# Values estimated by a neural network for known or invented materials (not simulated directly)

monolayer WSSe (Se side down) on TiN(100) | ML-r2SCAN+rVV10 with HSE06 band edges (remark: this method failed a lab check) | electron barrier 0.3 eV
InP/In0.3125Ga0.6875Sb on In0.81Al0.19As(001) | ML-HSE06 + SOC (remark: this method failed a lab check) | hole barrier from the first layer into the second -1.2 eV
Ni2Gd2Ge in C2/c | ML-r2SCAN | plasma frequency 2.3 eV
AlBaIO6 in P312, (0001) face, from the bulk band edges | ML-r2SCAN+U | ionization potential 4.3 eV
Ni2NbAl in P6_3/mmc, v_{Ni}^{0}, at the Ni-rich extreme | ML-r2SCAN | formation energy 1.8 eV
Nb4Ta3PH8O24 in Cm | ML-r2SCAN | mean lattice thermal conductivity with one isotope of each element at 300 K by the Boltzmann equation in r2SCAN 3 W/(m K)
monolayer ZrNCl on CoSi2(110) | ML-r2SCAN+rVV10 | unrelaxed work of separation 0.3 J/m²
BaTm2CoO5 in Pnma | ML-r2SCAN+U (remark: without LO-TO splitting) | highest zone-center phonon frequency 642 cm⁻¹
FeSi26N27 in F-43m | ML-r2SCAN | bulk modulus 229 GPa
In15Co9P20Rh6 in C2/m | ML-r2SCAN+rVV10 | bulk modulus 126 GPa
Si0.64B0.19Mg0.17O1.735 glass | ML-r2SCAN+rVV10 (remark: a learned potential made the glass) | density 2.3 g/cm³
Zr5TaSi4 in P4/m, (110) surface | ML-r2SCAN | work function 4.0 eV
Si0.48Ba0.24Ti0.22Mg0.06O1.7 glass | ML-r2SCAN+rVV10 (remark: a learned potential made the glass) | Young's modulus 64 GPa
I4/mmm CaO2(001) on I4/mcm RbN3(001) | ML-r2SCAN+rVV10 with HSE06 band edges | valence offset (film less substrate) 0.2 eV
filled skutterudite Os4NdAs12 | ML-r2SCAN (remark: 4f levels left out) | predicted band gap 0.0 eV
a-HfO2–Nb3Zr interface | ML-r2SCAN (remark: a learned potential made the glass) | unrelaxed work of separation 3.2 J/m²